Estimates, from a fitted model

For each compound: ML-estimated elastic constant C12 [GPa]; ML-estimated bulk modulus [GPa]; ML-estimated thermal conductivity [W/m·K]; ML-estimated highest Raman-active frequency [meV]
Yb6Cd3B2WO18 is 82 152 2.80 130
Rb0.75Tl0.25InSe2 is 13.1 20.6 0.501 29
Ba0.92Ca0.08O1.968 is 61 77 1.40 110
AlYCe is 31.9 50 4.03 31